Estimates, from a fitted model

Slide 4: V2As at a glance
ML-estimated room-temperature resistivity: 132 μΩ cm
Slide 4: GdSn2Ru2W2 at a glance
ML-estimated room-temperature resistivity: 165 μΩ cm